Surrogate-model predictions

ML-r2SCAN gives monoclinic Ca₆CdO₁₆Sr in P2₁/c, monoclinic an electronic permittivity of 3.3.
ML-r2SCAN and r2SCAN+rVV10 predicts that K4ZnP2 in P-1 has an electronic permittivity of 4.6.
ML-r2SCAN gives Sc2Se2Te in P63/mmc an electronic permittivity by r2SCAN of 10.
ML-r2SCAN gives tetragonal PPdRbSe₄ in I4/mcm, tetragonal an electronic permittivity by r2SCAN of 5.0.
ML-HSE06 gives tetragonal Ca₃O₄Zn in I4̄2m, tetragonal an electronic permittivity of 3.1.
ML-r2SCAN predicts that AgAlS2 in I-42d has an electronic permittivity of 5.3.
ML-r2SCAN gives triclinic As₂CuTmZn in P1̄, triclinic an electronic permittivity by r2SCAN of 16.
ML-HSE06 predicts that Ba2CuUO6 in Fm-3m has an electronic permittivity of 4.6.
ML-r2SCAN and HSE06 predicts that monoclinic Mo₃Nd₂O₁₂ in C2/c, monoclinic has an electronic permittivity of 3.7.
ML-HSE06 predicts that triclinic Sr₂Nb₂O₇ (strontium pyroniobate) in P1̄, triclinic has an electronic permittivity of 3.2.
ML-r2SCAN predicts that double perovskite BiLaO₆Sr₂ has an electronic permittivity of 4.3.
ML-HSE06 predicts that Sr2Ag(PO4)2 in C2/m has an electronic permittivity of 3.0.
ML-HSE06 predicts that tetragonal AlBaNaO₆Te in P4/nmm, tetragonal has an electronic permittivity of 3.6.
ML-r2SCAN predicts that rhombohedral Ba₃MgO₈Sr₃Zn in R3̄c, rhombohedral has an electronic permittivity by r2SCAN of 3.8.
ML-HSE06 gives orthorhombic ordered Hg₀.₅Cd₀.₅Te in Pbcn, orthorhombic an electronic permittivity of 8.
ML-r2SCAN and r2SCAN+rVV10 gives Pb9GeO11 in P4 an electronic permittivity of 5.6.